Throughout this document, values are a machine-learned model's estimates of what the named functional would produce, not calculations or measurements. Some random noise has been added.

For the binding energy of the complex (neutral pair from neutral constituents, positive = bound) for the N-Pt pair (N$_\text{Si}$–Pt$_\text{Si}$) in zinc-blende SiGe (ordered alloy), the ML-predicted HSE06 value is about 1.1 eV.
With exchange and correlation described by ML-predicted r2SCAN, the work of separation after relaxation for In(101) bonded to VC(001) with a sheet density of 7.0e14 Mg atoms per cm² in between (remark: not checked against measurements) is 1.04 J/m^2.
Going by ML-predicted r2SCAN, the interfacial work of separation (both surfaces relaxed, impurity retained by the one that binds it more strongly) for the Ir(111)/corundum-structured In2O3(0001) junction incorporating 12.7 atoms of O per square nanometre (remark: not checked against measurements) should be 0.5 J/m^2.
According to ML-predicted r2SCAN, the work of separation after relaxation for Sn(100)/HfSi(210) with S at a dose of 1.3e15 cm^-2 between film and substrate (remark: not checked against measurements) equals 0.91 J/m^2.
